Estimates, from a fitted model

For each compound: ML-estimated forbidden gap [eV]; ML-estimated melting point [K]; ML-estimated thermal conductivity [W/(m K)]
Zn2.9Ni0.1O4 2.51 1498 7.6
Y0.91Ge0.09NiSb (F-43m) 0.25 1687 2.51
ScK2P2S7 2.49 989 1.33
Ag2IrO3 0.59 1244 3.41
BiRuS 0.52 1392 6.0
Li3W2Sc3O12 3.91 1783 3.50
SrSm2S4 2.77 1927 1.66
Ce0.94Yb0.06O2 3.17 2811 9.2
Ge0.96Si0.04S2 3.45 1082 3.73
K3BSe3 2.88 805 1.01
FeI3 2.65 619 1.11
Ga2Se0.75Te2.25 1.24 1102 1.74
ZnDyRbS3 3.27 1510 1.46
YKCs2I6 3.84 966 0.479
SnSe0.37O0.63 0.76 1107 1.86
CsTa0.6V0.4WO6 3.09 1444 1.43